Surrogate-model predictions for possibly hypothetical materials (not first-principles results):

When RhSi3Sb2 (space group Ibam) is calculated with ML-r²SCAN, the colour CIELAB (L*) is 75.3.
We ran ML-r²SCAN on La₂Cu₄SiAs₃ (space group #115) and found that its least unscreened plasma energy over polarisations is 1.84 eV.
We ran ML-r²SCAN+rVV10 on TcSnSb₂ (space group #65) and found that its interband ε2 (0.5 eV) is 24.0.
We ran ML-r²SCAN on SnIn₆As₂ (space group #12) and found that its reflectance (650 nm) is 68.6 %.
We ran ML-r²SCAN on TiRh₂Cu₆ (space group #191) and found that its lowest plasma frequency is 3.62 eV.
We ran ML-HSE06 on K₂MnBr₅ (space group #8) and found that its estimated least direct gap is 1.40 eV.
When LiAg6HI4Br4 (space group C2/c) is calculated with ML-r²SCAN, the r2SCAN gap without the coupling is 2.03 eV.
We ran ML-r²SCAN on MoPd₂O (space group #123) and found that its absorption of a small sphere in water (700 to 1350 nm) is 4.50 μm²/μm³.
We ran ML-r²SCAN+rVV10 shifted to the HSE06 gap on LuSc₃SbI₁₂Cl₃ (space group #2) and found that its onset of direct absorption at 1 per μm is 2.96 eV.
We ran ML-r²SCAN+U+rVV10 shifted to the HSE06 gap on FePtInO₅ (space group #9) and found that its onset of direct absorption at 10 per μm is 3.23 eV.
When La₃ZrBiTe₅ (space group #8) is calculated with ML-r²SCAN+rVV10, the lowest plasmon is 14.1 eV.
We ran ML-r²SCAN on ScCoIrGe2 (space group I-4m2) and found that its elastic constant (C13) is 116 GPa.
We ran ML-r²SCAN on LiScF₄ (space group #60) (T/K = 300) and found that its frequency below which heat is carried (50%) is 75.7 cm-1.
We ran ML-r²SCAN+rVV10 on MgBe₄S₅ (space group #82) and found that its Debye temperature of the mean phonon frequency is 708 K.
When K₂GaP₂ (space group #160) is calculated with ML-r²SCAN+rVV10 shifted to the HSE06 gap, the onset of direct absorption at 1 per μm is 1.74 eV.
When Ba₂NiPt₂ (space group #71) is calculated with ML-r²SCAN, the interband ε2 (1.25 eV) is 19.5.